Surrogate-model predictions

ML-estimated HSE06 predicts that the Mn_{Hf}-N_{O} complex in o-HfO2 (No. 29) (remark: shallow levels aren't counted) has a (0/1−) defect level above the top of the valence band of 2.33 eV.

estimated HSE06 gives In on C's site next to interstitial C in 4H-SiC (P63mc) (remark: shallow levels aren't counted) a (1+/0) defect level above the top of the valence band of 1.99 eV.